Estimates, from a fitted model

ML-estimated hardness [gigapascals]
SnTi: 4.84
B4VY: 22.0
BClH4O4: 1.08
Mg3NdSi: 3.95
B4Ru: 20.8
Mo4.5Re0.5O3: 11.5
As2Be3O18Si6: 10.1
Ta0.7Ni0.3B2: 25.3